Estimated by a model fitted to DFT

ML-r²SCAN+rVV10 run on Fm-3m HoS(100) on C2/m Y2Si2O7(110) (remark: this method failed a lab check: work of separation) finished: work of separation W_sep = 1.22 J m⁻²
ML-r²SCAN+rVV10 run on rhodium (111) bonded to molybdenum monocarbide (10−11) (remark: this method has passed no lab check, and failed one on pairs that react) finished: work of separation W_sep = 4.59 J m⁻²